| formula | space group | functional | Poisson's ratio σ |
|---|---|---|---|
| CaMg6Al2Rh3 | Fd-3m | ML-r²SCAN | 0.291 |
| Ca₂Au₂Zn | C2/c, monoclinic | ML-r²SCAN | 0.350 |
| Sr₂InSbSe₃S₂ | P1̄, triclinic | ML-r²SCAN+rVV10 | 0.270 |
| Y₂MgNi₃Si₄ | P4̄m2, tetragonal | ML-r²SCAN | 0.262 |
| Zr2HfN3 | Immm | ML-r²SCAN | 0.252 |
| PtAl₁₂ | Im3̄, cubic | ML-r²SCAN | 0.310 |
| TiV₄Ga₃CoPt₃ | P1, triclinic | ML-r²SCAN | 0.303 |
| Lu₂Zr₂O₅Se₂ | I4/mmm, tetragonal | ML-r²SCAN | 0.306 |
| Pd₂Te | Pnma, orthorhombic | ML-r²SCAN | 0.432 |
| Cr₆BiSb₂S₃ | C2/m, monoclinic | ML-r²SCAN | 0.261 |
| YNi2Cu | R-3m | ML-r²SCAN | 0.319 |
| HoP₅ | P2₁/m, monoclinic | ML-r²SCAN | 0.225 |